# Learned estimates of DFT results for real and hypothetical materials (not simulated directly)

formula & theory & remark & ΦBn [eV] \\
\hline
6H-SiC(000-1)/Y3Ge5 interface & ML-r²SCAN with HSE06 band edges & this method failed a lab check & 2.08 \\
SiGe(110)/Gd interface & ML-r²SCAN with HSE06 band edges & this method failed a lab check; 4f levels left out & 0.60 \\
AlGaN2(0001)/Ti2AlC interface & ML-r²SCAN with HSE06 band edges & this method failed a lab check & 1.71 \\
AlGaN2(000-1)/Be2Fe interface & ML-r²SCAN with HSE06 band edges & this method failed a lab check & 1.44 \\
SiGe(110)/YSb interface & ML-r²SCAN with HSE06 band edges & this method failed a lab check & 0.70 \\
GaAs(100)/Nb3Rh interface & ML-r²SCAN with HSE06 band edges & this method failed a lab check & 0.60 \\
BAs(001)/IrTe2 interface & ML-r²SCAN with HSE06 band edges & this method failed a lab check & 1.37 \\
AlN(000-1)/Ti2N interface & ML-r²SCAN with HSE06 band edges & this method failed a lab check & 2.04 \\
ZnO(000-1)/PtTe2 interface & ML-r²SCAN with HSE06 band edges & this method failed a lab check & 1.54 \\
InP(100)/ZrIr2 interface & ML-r²SCAN with HSE06 band edges & this method failed a lab check & 0.28 \\
GaN(0001)/Hf3Si2 interface & ML-r²SCAN with HSE06 band edges & this method failed a lab check & 0.37 \\
Hf2Cu on BeTe(001) & ML-r²SCAN with HSE06 band edges & this method failed a lab check & 1.61 \\
GdSi on BeTe(001) & ML-r²SCAN with HSE06 band edges & this method failed a lab check; 4f levels left out & 1.45 \\
BP(001)/YPd3 interface & ML-r²SCAN with HSE06 band edges & this method failed a lab check & 1.19 \\
Ge(110)/ZrCr2 interface & ML-r²SCAN with HSE06 band edges & this method failed a lab check & 0.51 \\
Mo3Si on H-terminated diamond(001) & ML-r²SCAN with HSE06 band edges & this method failed a lab check & 4.89 \\
c-BN(001)/Y5Ge3 interface & ML-r²SCAN with HSE06 band edges & this method failed a lab check & 3.31 \\
SiGe(100)/PtSb interface & ML-r²SCAN with HSE06 band edges & this method failed a lab check & 0.84 \\
Ge(110)/AuIn2 interface & ML-r²SCAN with HSE06 band edges & this method failed a lab check & 0.68 \\
CuTe on β-Ga2O3(100) & ML-r²SCAN with HSE06 band edges & this method failed a lab check & 0.97 \\
GaAs(100)/TiIr3 interface & ML-r²SCAN with HSE06 band edges & this method failed a lab check & 0.60 \\
6H-SiC(0001)/Pd2As interface & ML-r²SCAN with HSE06 band edges & this method failed a lab check & 1.23 \\
GaN(0001)/MgAg interface & ML-r²SCAN with HSE06 band edges & this method failed a lab check & 1.20 \\
Ti3Cu4 on ZnS(110) & ML-r²SCAN with HSE06 band edges & this method failed a lab check & 1.07 \\
AlGaSb2(001)/ZrPt3 interface & ML-r²SCAN with HSE06 band edges & this method failed a lab check & 0.52 \\
GaAs(110)/PdZn interface & ML-r²SCAN with HSE06 band edges & this method failed a lab check & 0.66 \\
β-Ga2O3(100)/TaRh3 interface & ML-r²SCAN with HSE06 band edges & this method failed a lab check & 0.60 \\
GaP(100)/YSe interface & ML-r²SCAN with HSE06 band edges & this method failed a lab check & 1.17 \\
Ta2Si on InGaAs2(001) & ML-r²SCAN with HSE06 band edges & this method failed a lab check & -0.06 \\
InP(100)/MoNi3 interface & ML-r²SCAN with HSE06 band edges & this method failed a lab check & 0.39 \\
SiGe(100)/Au5Sn interface & ML-r²SCAN with HSE06 band edges & this method failed a lab check & 0.81 \\
Pd3Sn on N-terminated diamond(001) & ML-r²SCAN with HSE06 band edges & this method failed a lab check & 3.31 \\